Crystal & Space group & System & Method & Remark & Formation energy with the Fermi level at midgap [eV] \\
\hline
In2Ti2O7 & C2/m & Nb on Ti's site, in the growth that favours it most & ML-r2SCAN with HSE06 band edges & further charges may be stable & -0.24 \\
triclinic Sb2S6O21 & P-1, #2 & As_{O}, under the most favorable growth conditions for the defect & ML-r2SCAN+rVV10 with HSE06 band edges & further charges may be stable & 2.95 \\